Calculated results with some random noise added

Crystal	System	Method	Association energy (positive if bound) for Mn(Ga)⁰ + H(i)¹⁺ → (Mn(Ga)-H(i))¹⁺ [eV]
gallium mononitride	complex of a H interstitial and Mn on the Ga site (H(i)–Mn(Ga))	approximate HSE06	0.85